Approximate values from a learned model for possibly hypothetical materials (not simulated directly):

With ML-HSE06 with spin–orbit coupling, we obtain for the interface of Al0.25Ga0.75P with In0.0625Ga0.9375As, coherently strained to (110)-oriented Hg0.3125Mg0.6875S a predicted first layer's gap of 1.56 eV.

Calculations on the interface of InAs with AlAs0.5625P0.4375, coherently strained to (110)-oriented GaAs with ML-HSE06 with spin–orbit coupling yield a predicted first layer's gap of 0.313 eV.